HReO4 (P213) by ML-PBE0 -> high-frequency dielectric constant 2.5
ZrAgPbF10 (P-1) by ML-r2SCAN and HSE06 -> high-frequency dielectric constant 2.5